Every entry in this file is a machine-learned estimate of what the listed functional would return, not a calculated or measured result. Some random noise has been added.

We consider Ag(111) on Ti-ended Mn5Si3-type Ti5Si3(10-11) with B impurities at 7.4e14 cm⁻² where the two meet (remark: not checked against measurements), for which the ML-r2SCAN relaxed work of separation (impurity left on the energetically preferred surface) is about 1.4 J/m2.
In the case of Sc(0001) on VB(111) (CrB structure) with 6.9e14 atoms/cm² of H between them (remark: not checked against measurements), the impurity-modified work of separation from ML-r2SCAN is about 3.10 J/m².
The ML-r2SCAN value of the impurity-modified work of separation for a layer of Os(0001) on a substrate of tetragonal zirconia-type HfO2(101) with 6.7e14 B atoms per square centimetre sandwiched between them (remark: not checked against measurements) is 2.07 J/m².
According to ML-r2SCAN+rVV10, the work of separation for TiN(001) (rock salt structure) covered first with F at 4.1 atoms per nm² and then with Mg(0001) (remark: this method has passed no lab check, and failed one on pairs that react) equals about 1.0 J/m2.
System: an interface holding S at 2/3 monolayer coverage between Tl(0001) and rock salt-type ZrC(001) (remark: not checked against measurements); functional: ML-r2SCAN; work of separation (relaxed separated slabs minus the joined interface, per unit area, with the impurity on its preferred side): 0.01 J/m².
At the ML-r2SCAN+rVV10 level, the separation energy per unit area (after relaxation, impurity kept on the side that minimizes the energy) for Au(111) on TiN(110) (rock salt structure) with O at a coverage of 0.80 ML where the two meet (remark: this method has passed no lab check, and failed one on pairs that react) is 0.5 J/m2.
If you need the relaxed adhesion energy (work per area to split the interface, minimized over which surface keeps the impurity) for Pt3Sn(111) on O-ended delafossite-type PdCoO2(0001) with 7.9e14 Al atoms per square centimetre where the two meet (remark: not checked against measurements), ML-r2SCAN gives about 3.1 J/m².
Here the relaxed work of adhesion for Cd(0001) in contact with HfO2(110) (polar orthorhombic hafnia structure) across an interface containing C at 0.40 monolayer coverage (remark: this method failed a lab check: a work of adhesion's change between two substrates) is given by ML-r2SCAN+rVV10 as 1.2 J/m².
Checked the ML-r2SCAN film-substrate work of separation (including relaxation, with the impurity remaining on the surface where it is more stable) for a layer of Au(111) on a substrate of KCl(001) (rock salt structure) with an amount of O equivalent to 0.81 ML sandwiched between them (remark: not checked against measurements) and got about 0.06 J/m².
System: Sn(100) in contact with Co-ended FeSi-type CoSi(111) across an interface containing 3/4 ML of Ti (remark: not checked against measurements); functional: ML-r2SCAN; relaxed separation work: 2.5 J/m2.
Here the relaxed adhesion energy (work per area to split the interface, minimized over which surface keeps the impurity) for Sb(0001)/Co2Si-type Ni2Si(100) with a sheet density of 3.9e14 H atoms per cm² between film and substrate (remark: this method has passed no lab check, and failed one on pairs that react) is given by ML-r2SCAN+rVV10 as about 1.14 J/m².
Within the ML-r2SCAN+rVV10 approximation, the work of separation (relaxed separated slabs minus the joined interface, per unit area, with the impurity on its preferred side) for Ag(111) on Zr-ended orthorhombic perovskite-type CaZrO3(010) with an amount of C equivalent to 1/4 ML between them (remark: this method failed a lab check: a work of adhesion's change between two substrates) takes the value 1.2 J/m2.
As for the Pd(001)/CdF2(111) (fluorite structure) stack with 7.2e14 atoms/cm² of B between the layers (remark: this method failed a lab check: a work of adhesion's change between two substrates), the work of separation after relaxation with ML-r2SCAN+rVV10 comes out at 0.81 J/m2.
ML-r2SCAN+rVV10 relaxed separation work (lower of the values for leaving the impurity on the film or on the substrate) for the Ru(0001)/BiOCl(001) (matlockite structure) boundary decorated with 0.21 ML of H (remark: this method failed a lab check: a work of adhesion's change between two substrates): 0.5 J/m².
Using ML-r2SCAN+rVV10, we find that the interfacial work of separation (both surfaces relaxed, impurity retained by the one that binds it more strongly) for the CuZn(110)/rock salt-type ZrN(001) interface with a sheet density of 1.3e15 S atoms per cm² (remark: this method has passed no lab check, and failed one on pairs that react) is about 1.3 J/m².
